| Formula | Symmetry | Theory | Highest plasma frequency ωp in any direction [eV] |
|---|---|---|---|
| La2Sn4InAl3 | I4/mmm | ML-DFT (r2SCAN) | 5.79 |
| CaPd2SiP | I4mm | ML-DFT (r2SCAN) | 5.32 |
| SrCaPtTe3 | Cmcm | ML-r2SCAN+rVV10 | 2.72 |
| TiRhPdSn | I-4m2 | ML-DFT (r2SCAN) | 2.56 |